a-Au42As10Se48 (at.%) / ML-r²SCAN (remark: a learned potential made the glass) / zero-frequency dielectric constant: 18.0
a-HfO2–SiO2–Ta2O5–ZrO2 (60 mol% HfO2, 27.4 mol% SiO2, 5.3 mol% Ta2O5, 7.4 mol% ZrO2) / ML-r²SCAN (remark: a learned potential made the glass) / zero-frequency dielectric constant: 13.7
amorphous Hf39Zr29Sr17Al15 oxide / ML-r²SCAN (remark: a learned potential made the glass) / zero-frequency dielectric constant: 17.3
amorphous Ni60Hf40 oxide / ML-r²SCAN (remark: a learned potential made the glass) / zero-frequency dielectric constant: 16.4